Estimates, from a fitted model

# ML-estimated elastic constant C11 [GPa]; ML-estimated atomic volume Ω [Å³]
NiSb₂P₂Pb₅O₁₆ = 110, 13.97
ZrN0.074C0.666O0.14 = 420, 13.22
P213 Hf(TeO4)2 = 200, 13.71
Fd3̄m Ge₀.₉₃Sn₀.₀₇ = 110, 23.4
Ru₀.₉₉Mg₀.₀₁BaO₃ = 190, 13.65
Zr₁.₈Y₀.₂C₀.₉₈₅ = 270, 17.28
Im3̄m Ta₀.₄Nb₀.₆ = 250, 18.06
TiB1.576C0.394 = 583, 8.61
Ni₂Ge (dinickel germanide) (Fm3̄m) = 230, 11.62
Ba2HfBr2F6 = 80, 19.65
Ba₄Si₃S₉F₂ = 59, 25.2
InNiGd = 120, 20.4
YInNi = 130, 20.2
Sr₀.₉₉Ca₀.₀₁MnFeBiO₆ = 210, 12.08
F4̄3m CuCoAl₄O₈ = 290, 9.44
Fe₂.₈₄₅La₀.₀₈Ca₀.₀₈₁Mg₀.₀₆₉Al₁.₉Si₃O₁₂ = 300, 9.66